Predictions of a model fitted to DFT for real and hypothetical materials

ML-r2SCAN meta-GGA run on CaAlIO6 in P-31c finished: r2SCAN electronic dielectric constant = 3.19
ML-r2SCAN meta-GGA run on (1 1 0)-oriented Hf2Pt2GaBi surface in I-42d, from the bulk band edges finished: ionization potential = 4.33 eV